Neural-network predictions for known or invented materials (not first-principles results).

SrPdZn2 [#160] | ML-r2SCAN | density of electronic states at εF: 0.467 per eV per atom
MgNi3Cu2 [#65] | ML-r2SCAN | density of electronic states at εF: 0.650 per eV per atom
Mg16SnAl12 [#160] | ML-r2SCAN | density of electronic states at εF: 0.346 per eV per atom
Pd4H [P-421c] | ML-r2SCAN | density of electronic states at εF: 0.83 per eV per atom
Al6Fe8Bi4Au3 [#166] | ML-r2SCAN | density of electronic states at εF: 0.447 per eV per atom
RuNi4Rh4 [#139] | ML-r2SCAN | density of electronic states at εF: 1.10 per eV per atom
Ba2Au9Zn3 [#21] | ML-r2SCAN | density of electronic states at εF: 0.273 per eV per atom
La5Al6Pd2Rh6Au3 [#63] | ML-r2SCAN | density of electronic states at εF: 0.438 per eV per atom
Si12CrSc3 [Pmmm] | ML-r2SCAN | density of electronic states at εF: 0.307 per eV per atom
SrCuAu [#227] | ML-r2SCAN | density of electronic states at εF: 0.360 per eV per atom
Co2Pd7C7S4 [I4mm] | ML-r2SCAN | density of electronic states at εF: 0.309 per eV per atom
ScVCo2 [#225] | ML-r2SCAN | density of electronic states at εF: 0.530 per eV per atom
Sc3IrPtAuZn3 [P-6] | ML-r2SCAN | density of electronic states at εF: 0.639 per eV per atom
Sc4Ni2PdSn [#166] | ML-r2SCAN | density of electronic states at εF: 0.569 per eV per atom
Sc6ZnGa5 [#71] | ML-r2SCAN | density of electronic states at εF: 0.424 per eV per atom
Y18TeC9Se2O6 [I-43m] | ML-r2SCAN | density of electronic states at εF: 0.0550 per eV per atom
PtCo6Zn [#123] | ML-r2SCAN | density of electronic states at εF: 0.645 per eV per atom
Ca2Pd3AgAl4 [#115] | ML-r2SCAN | density of electronic states at εF: 0.489 per eV per atom
ZrTi2V3MoW [#191] | ML-r2SCAN | density of electronic states at εF: 1.07 per eV per atom
BaAl5Zn2N [#2] | ML-r2SCAN | density of electronic states at εF: 0.258 per eV per atom
Sc4ZnSiAg2 [#166] | ML-r2SCAN | density of electronic states at εF: 0.642 per eV per atom
Nb4SnGeC2 [P-6m2] | ML-r2SCAN | density of electronic states at εF: 0.446 per eV per atom
Ni3Sn5Te3Pd2 [#123] | ML-r2SCAN | density of electronic states at εF: 0.440 per eV per atom
ZrTl6ZnAg3Pd [P-42m] | ML-r2SCAN | density of electronic states at εF: 0.415 per eV per atom
NaCaReH9 [#62] | ML-r2SCAN | density of electronic states at εF: 0.113 per eV per atom
HfTiSbAs [P-6m2] | ML-r2SCAN | density of electronic states at εF: 0.341 per eV per atom
NiCd2O4 [#227] | ML-r2SCAN+U | density of electronic states at εF: 0.401 per eV per atom
YRh2Ni10 [#63] | ML-r2SCAN | density of electronic states at εF: 1.05 per eV per atom
Y2Pt4Ga3Sn [#115] | ML-r2SCAN | density of electronic states at εF: 0.372 per eV per atom
Mn3Au2In2 [#12] | ML-r2SCAN | density of electronic states at εF: 0.401 per eV per atom
Y30Ni2Ge4Sb19 [#225] | ML-r2SCAN | density of electronic states at εF: 0.458 per eV per atom
Li2Re [#136] | ML-r2SCAN | density of electronic states at εF: 0.421 per eV per atom